Output of a DFT surrogate for possibly hypothetical materials (not first-principles results).

With ML-DFT-r2SCAN, we obtain for GdCo2C2 [I4/mmm] a daylight through a 10 nm film of 27.6 %.
Calculations on Nd6AsTe3Se2 [C2/m] with ML-r2SCAN+rVV10 yield a resistivity times mean free path of 28.7 ×10⁻¹⁶ Ω m².